tetragonal Na5WSbS8 (I-4, No. 82), temperature: 300 by ML-DFT (r2SCAN) → r2SCAN-BTE orientationally averaged lattice thermal conductivity at 300 K in the isotopically pure limit 0.42 W/m-K
Tl(0001) on CaTiO3(001) (orthorhombic perovskite structure) by ML-r2SCAN+rVV10 with HSE06 band edges → n-type Schottky barrier height 0.26 eV